Machine-learning estimates, not calculations

Calculations on ScB2(0001) [P6/mmm]/Hf2Si(101) [I4/mcm] with estimated r²SCAN+rVV10 yield a separation work of 4.66 J/m^2. With estimated r²SCAN+rVV10, we obtain for NdAlO3(10-14) [R-3c]/Ar(100) [Fm-3m] a separation work of 0.16 J/m^2. Calculations on HoHg(111) [Pm-3m]/DyH2(110) [Fm-3m] with estimated r²SCAN+rVV10 yield a separation work of 1.69 J/m^2. With estimated r²SCAN+rVV10, we obtain for P63/mmc Cd(10-10) on Pm-3m TiTc(110) a separation work of 2.47 J/m^2. Calculations on Fm-3m Co2FeGa(111) on Pnma SrY2O4(100) with estimated r²SCAN+rVV10 (remark: this method failed a lab check: work of separation) yield a separation work of 1.33 J/m^2. With estimated r²SCAN+rVV10, we obtain for Pd(100) [Fm-3m]/PdSe2(001) [Pbca] (remark: this method failed a lab check: work of separation) a separation work of 1.81 J/m^2. With estimated r²SCAN+rVV10, we obtain for BaSrTi2O6(100) [I4mm] [perovskite (110)]/AgI(110) [F-43m] a separation work of 0.62 J/m^2. With estimated r²SCAN+rVV10, we obtain for NbGa3(001) [I4/mmm]/TbHg(110) [Pm-3m] a separation work of 2.53 J/m^2.